Estimated by a model fitted to DFT

Formula; Method; Remark; Work of separation [J/m²]
Zr3AlN (021) (Cmcm)/BiGaO3 (001) (Pcca) junction; ML-predicted r2SCAN+rVV10; this method failed a lab check: work of separation; 2.94
La (001)/TiSi (110) (FeB type) stack; ML-predicted r2SCAN+rVV10; this method has passed no lab check, and failed one on pairs that react; 2.33
Bi (0001) (R-3m)/BiOF (001) (P4/nmm) junction; ML-predicted r2SCAN+rVV10; this method failed a lab check: work of separation; 0.31
ScAl3N4 (010) (Cm) [wurtzite (11-20)]/Ba5Nb4O15 (0001) (P-3m1) junction; ML-predicted r2SCAN+rVV10; -; 1.02